Learned estimates of DFT results for real and hypothetical materials

Calculations on MgS0.9375Te0.0625/Al0.6875Ga0.3125As0.4375Sb0.5625 on InP(001) with ML-HSE06 with spin–orbit coupling (remark: this method failed a lab check) yield a conduction band offset of Al0.6875Ga0.3125As0.4375Sb0.5625 with respect to MgS0.9375Te0.0625 of 0.12 eV.

Calculations on In0.0625Al0.625Ga0.3125N/In0.0625Ga0.9375N, strained to GaN (10−10) with ML-HSE06 with spin–orbit coupling (remark: this method failed a lab check) yield a conduction band offset of In0.0625Ga0.9375N with respect to In0.0625Al0.625Ga0.3125N of -0.59 eV.